Estimated by a model fitted to DFT

[surrogate r2SCAN+rVV10] PdTe2 (0001)/AlB2-type YSi2 (10-10) interface: work of separation = 0.73 J/m2
[surrogate r2SCAN+rVV10] Pm-3m ScPt(111) on Fd-3m LaMg2(111): work of separation = 2.63 J/m2
[surrogate r2SCAN+rVV10] Ti3AlC (100)/LaZn5 (10-10) interface: work of separation = 2.68 J/m2
[surrogate r2SCAN+rVV10] CuTe (001)/Ti2AlN (0001) interface: work of separation = 2.19 J/m2
[surrogate r2SCAN+rVV10] Cu2ZnSnS4 (001)/SrO2 (001) interface: work of separation = 0.52 J/m2
[surrogate r2SCAN+rVV10] Zr (0001) on a spinel-structured ZnAl2O4 (001) substrate (remark: this method failed a lab check: a work of adhesion's change between two substrates): work of separation = 2.02 J/m2
[surrogate r2SCAN+rVV10] LaRu2 (111)/ZrIr3 (111) interface: work of separation = 3.9 J/m2
[surrogate r2SCAN+rVV10] Ni3Ge (110)/SrBi2O4 (100) interface (remark: this method failed a lab check: work of separation): work of separation = 1.45 J/m2
[surrogate r2SCAN+rVV10] RbF (100)/ε-GaSe (0001) interface: work of separation = 0.17 J/m2
[surrogate r2SCAN+rVV10] HfRu (100)/Ru (0001) interface: work of separation = 5.13 J/m2
[surrogate r2SCAN+rVV10] TaO2 (101)/Zr3Al3C5 (0001) interface: work of separation = 2.24 J/m2
[surrogate r2SCAN+rVV10] Pbcn W2C(010) on Pnma Ca2Sn(100) (remark: this method failed a lab check: work of separation): work of separation = 2.17 J/m2
[surrogate r2SCAN+rVV10] P4/mmm CoPt(001) on I4/mmm Sr4P2O(001) (remark: this method failed a lab check: work of separation): work of separation = 1.95 J/m2
[surrogate r2SCAN+rVV10] Fm-3m LiI(100) on C2/m BiSe2(100): work of separation = 0.3 J/m2
[surrogate r2SCAN+rVV10] Hf (10-10)/Mn2Au (103) interface: work of separation = 3.38 J/m2
[surrogate r2SCAN+rVV10] Pna21 MgSiN2(010) on Cmcm MgTi2O5(110): work of separation = 2.15 J/m2
[surrogate r2SCAN+rVV10] CoPt (100)/Sr3Ti2O7 (001) interface (remark: this method failed a lab check: work of separation): work of separation = 1.82 J/m2
[surrogate r2SCAN+rVV10] Mo3B2 (110)/Na3P (10-10) interface (remark: this method failed a lab check: work of separation): work of separation = 2.16 J/m2
[surrogate r2SCAN+rVV10] tetragonal PbTiO3 (100)/Ba2NF (0001) interface: work of separation = 1.21 J/m2
[surrogate r2SCAN+rVV10] SnF3 (100)/InP (100) interface: work of separation = 0.68 J/m2
[surrogate r2SCAN+rVV10] P-4m2 Ga2AsP(001) [zincblende (100)] on C2/c Y2MoO6(100): work of separation = 0.94 J/m2
[surrogate r2SCAN+rVV10] CuTe (001)/BaSi2O5 (100) interface (remark: this method failed a lab check: work of separation): work of separation = 0.2 J/m2
[surrogate r2SCAN+rVV10] PbSe (100)/ThS2 (001) interface: work of separation = 0.69 J/m2
[surrogate r2SCAN+rVV10] Y6WO12 (10-11)/AlF3 (0001) interface: work of separation = 2.08 J/m2